Surrogate-model predictions

a Cd(0001)/TlInSe$_{2}$(211) stack was studied in surrogate r2SCAN+rVV10 (remark: this method failed a lab check: work of separation), where its work of separation equals 0.58 J/m².
Within surrogate r2SCAN+rVV10, a Mo$_{2}$B(001)/RuS$_{2}$(100) stack (remark: this method failed a lab check: work of separation) is found to have a work of separation of 3.84 J/m².
Within surrogate r2SCAN+rVV10, I4/mmm TiGa3(001) on P-4m2 CdZnTe2(100) [zincblende (110)] (remark: this method failed a lab check: work of separation) is found to have a work of separation of 1.15 J/m².
a Bi$_{4}$Si$_{3}$O$_{12}$(110)/Ho$_{2}$O$_{3}$(110) stack was studied in surrogate r2SCAN+rVV10, where its work of separation equals 1.5 J/m².
a TiB$_{2}$(0001)/4H SiC(10-10) stack was studied in surrogate r2SCAN+rVV10 (remark: this method failed a lab check: work of separation), where its work of separation equals 4.9 J/m².
Within surrogate r2SCAN+rVV10, W(110) on PbO(001) (litharge structure) (remark: this method failed a lab check: a work of adhesion's change between two substrates) is found to have a work of separation of 0.89 J/m².
Within surrogate r2SCAN+rVV10, a BeTe(110)/LiZnN(110) stack is found to have a work of separation of 0.93 J/m².
Within surrogate r2SCAN+rVV10, a Mo$_{2}$N(100)/Mo$_{3}$B$_{2}$(110) stack is found to have a work of separation of 4.61 J/m².
a Ba$_{2}$In$_{2}$O$_{5}$(100)/LaSeF(10-10) stack was studied in surrogate r2SCAN+rVV10, where its work of separation equals 1.55 J/m².
Within surrogate r2SCAN+rVV10, a NdPt$_{2}$(111)/Ta$_{2}$N(0001) stack is found to have a work of separation of 4.17 J/m².
Within surrogate r2SCAN+rVV10, a LuMg(111)/TmOI(001) stack (remark: this method failed a lab check: work of separation) is found to have a work of separation of 0.87 J/m².
Within surrogate r2SCAN+rVV10, a La$_{2}$BiO$_{2}$(103)/SrP(10-10) stack (remark: this method failed a lab check: work of separation) is found to have a work of separation of 1.06 J/m².
Within surrogate r2SCAN+rVV10, Im-3m Cr(100) on Pm-3m TlCl(100) (remark: this method failed a lab check: work of separation) is found to have a work of separation of 0.44 J/m².
P63/mcm Zr5Si3(10-10) on Pnma CaTiO3(001) was studied in surrogate r2SCAN+rVV10 (remark: this method failed a lab check: work of separation), where its work of separation equals 2.31 J/m².
Within surrogate r2SCAN+rVV10, a Mg(0001)/Fe$_{3}$C(110) stack is found to have a work of separation of 2.04 J/m².
I41/amd WB(112) on R32 Ni3S2(10-11) was studied in surrogate r2SCAN+rVV10, where its work of separation equals 2.43 J/m².